Machine-learning estimates, not calculations

diamond-cubic germanium, substitutional O next to substitutional C by ML-predicted HSE06 => binding energy E_b (positive means attraction) for E_F at midgap 0.82 eV
diamond cubic elemental silicon (Fd-3m), native Si interstitial next to substitutional Pd by ML-predicted HSE06 (remark: shallow levels aren't counted) => (+/0) level's depth below the conduction band minimum 0.65 eV
zinc-blende boron nitride, H interstitial defect next to B-site Fe by ML-estimated HSE06 => binding energy E_b (positive means attraction) for Fe_B^× + H_i^× ⇌ (Fe_B-H_i)^× 2.51 eV
beta-Si3N4 (P63/m), La on Si's site next to interstitial O by estimated HSE06 => binding energy E_b (positive means attraction) for neutral pair from neutral constituents 1.34 eV
wurtzite zinc(II) oxide, Zn monovacancy next to Zn-site Lu by estimated HSE06 => binding energy E_b (positive means attraction) for neutral pair from neutral constituents 2.7 eV
Al2O3 (R-3c), Sb migration by the interstitial mechanism, corundum, charge +3 by ML-r2SCAN => migration barrier 2.93 eV
wurtzite gallium(III) nitride (P6_3mc), Ga-site Mo next to Ga-site As by estimated HSE06 (remark: shallow levels aren't counted) => (5+/4+) level relative to the valence band maximum 0.01 eV
monoclinic hafnium dioxide, Na interstitial defect next to Hf-site Lu by ML-HSE06 (remark: shallow levels aren't counted) => (+/0) level relative to the valence band maximum 0.29 eV